CaGe2O2 [P-3m1, trigonal]
functional: ML-r2SCAN meta-GGA
crystal binding energy relative to isolated atoms: 4.88 eV/atom

GeS2 [R-3m]
functional: ML-r2SCAN+rVV10
crystal binding energy relative to isolated atoms: 3.66 eV/atom

K2LiAlF6 [Fm-3m]
functional: ML-r2SCAN meta-GGA
crystal binding energy relative to isolated atoms: 4.70 eV/atom

BiZn2YAs [P-62m, hexagonal]
functional: ML-r2SCAN meta-GGA
crystal binding energy relative to isolated atoms: 2.92 eV/atom

Nd2BeSi [P21/m]
functional: ML-r2SCAN meta-GGA
crystal binding energy relative to isolated atoms: 4.51 eV/atom

Ga2ZnAs2S [Imm2, orthorhombic]
functional: ML-r2SCAN+rVV10
crystal binding energy relative to isolated atoms: 3.38 eV/atom

AuPd6Ga8YCa2 [P-3m1, trigonal]
functional: ML-r2SCAN meta-GGA
crystal binding energy relative to isolated atoms: 3.98 eV/atom

Cu2Hg2O5 [I41/a]
functional: ML-r2SCAN+rVV10
crystal binding energy relative to isolated atoms: 3.21 eV/atom